Machine-learning estimates, not calculations

With estimated HSE06, we obtain for Fe on the B site complexed with a Cr interstitial defect in h-BN a binding energy E$_b$ for $\mathrm{Fe_{B}}$′ + $\mathrm{Cr_{i}}^{•}$ -> ($\mathrm{Fe_{B}}$–$\mathrm{Cr_{i}}$)$^{×}$ (isolated defects minus complex) of 2.54 eV.
Calculations on Si on the O site complexed with a H interstitial defect in monoclinic HfO$_2$ with ML-estimated HSE06 yield a binding energy E$_b$ for neutral defects (isolated defects minus complex) of 3.45 eV.
Calculations on Ag on Ga's site next to Re on Ga's site in wurtzite GaN (space group P63mc) with ML-HSE06 yield a binding energy E$_b$ for Fermi energy at mid-gap (isolated defects minus complex) of 2.06 eV.
Calculations on $\mathrm{Vac_{C}}$-mediated $\mathrm{In_{C}}$ diffusion in 3C-SiC (2- charge state) with estimated HSE06 yield a migration barrier of 4.85 eV.
With estimated HSE06, we obtain for La on the Ga site complexed with a N interstitial defect in GaAs (remark: shallow levels aren't counted) a (1+/0) level relative to the valence band maximum of 0.37 eV.
Calculations on the vacancy complexed with a Cr interstitial defect in Si with ML-predicted HSE06 yield a binding energy E$_b$ for $\mathrm{Vac_{Si}}^{×}$ + $\mathrm{Cr_{i}}^{•}$ -> ($\mathrm{Vac_{Si}}$–$\mathrm{Cr_{i}}$)$^{•}$ (isolated defects minus complex) of 2 eV.
With estimated HSE06, we obtain for B migration by the interstitial mechanism in ZnO (space group P63mc) (wurtzite, charge +1) a migration barrier of 1.24 eV.
Calculations on Be on the Al site complexed with Lu on the Al site in θ-Al$_2$O$_3$ (space group No. 12) with ML-HSE06 (remark: shallow levels aren't counted) yield a (0/1-) level relative to the valence band maximum of 1.21 eV.
With surrogate HSE06, we obtain for Se on the O site complexed with a Cr interstitial defect in MgO a binding energy E$_b$ for neutral defects (isolated defects minus complex) of 0.44 eV.
Calculations on P on the Zr site complexed with a Co interstitial defect in monoclinic ZrO$_2$ with ML-estimated HSE06 (remark: shallow levels aren't counted) yield a (2+/1+) level relative to the valence band maximum of 3.67 eV.
With ML-predicted HSE06, we obtain for Si on the Sn site complexed with a Cl interstitial defect in tetragonal rutile SnO$_2$ a binding energy E$_b$ for neutral defects (isolated defects minus complex) of 0.78 eV.
Calculations on Sb on the Al site complexed with a vacant Al site in AlN with ML-HSE06 yield a binding energy E$_b$ for $\mathrm{Sb_{Al}}^{••}$ + $\mathrm{Vac_{Al}}$′′′ -> ($\mathrm{Sb_{Al}}$–$\mathrm{Vac_{Al}}$)′ (isolated defects minus complex) of 3.47 eV.
With estimated HSE06, we obtain for La on the Si site complexed with Mg on the Si site in β-Si$_3$N$_4$ a binding energy E$_b$ for $\mathrm{La_{Si}}^{×}$ + $\mathrm{Mg_{Si}}^{×}$ -> ($\mathrm{La_{Si}}$–$\mathrm{Mg_{Si}}$)$^{×}$ (isolated defects minus complex) of 1.59 eV.
Calculations on C on the O site complexed with Sr on the Ga site in beta-Ga$_2$O$_3$ (space group No. 12) with estimated HSE06 (remark: shallow levels aren't counted) yield a (3+/1+) level relative to the valence band maximum of 2.54 eV.
Calculations on F on the O site complexed with a vacant O site in Cu$_2$O (space group No. 224) with ML-HSE06 yield a binding energy E$_b$ for Fermi energy at the valence band edge (isolated defects minus complex) of -0.08 eV.
With ML-predicted HSE06, we obtain for Re on the Si site complexed with a vacant O site in alpha-quartz SiO$_2$ (remark: shallow levels aren't counted) a (1+/0) level relative to the valence band maximum of 4.24 eV.
Calculations on F on As's site next to Fe on Al's site in zinc-blende AlAs (space group F-43m) with surrogate HSE06 (remark: shallow levels aren't counted) yield a (2+/1+) level's depth below the conduction band minimum of 1.93 eV.
With ML-predicted HSE06, we obtain for Be on the Ga site complexed with a H interstitial defect in InGaZnO$_4$ (space group No. 10) (modeled as an ordered alloy) a binding energy E$_b$ for $\mathrm{Be_{Ga}}$′ + $\mathrm{H_{i}}^{•}$ -> ($\mathrm{Be_{Ga}}$–$\mathrm{H_{i}}$)$^{×}$ (isolated defects minus complex) of 0.96 eV.
Calculations on Ga on the O site complexed with Ge on the Hf site in HfZrO$_4$ (space group No. 7) (modeled as an ordered alloy) with surrogate HSE06 (remark: shallow levels aren't counted) yield a (2-/3-) level relative to the valence band maximum of 4.71 eV.